amorphous Hf70Ti26La4 oxynitride with 24% N by ML-r²SCAN+rVV10 (remark: a learned potential made the glass) → ΔE_f -3.14 eV/atom
amorphous La60Te31Ti9 oxide by ML-r²SCAN+rVV10 (remark: a learned potential made the glass) → ΔE_f -2.87 eV/atom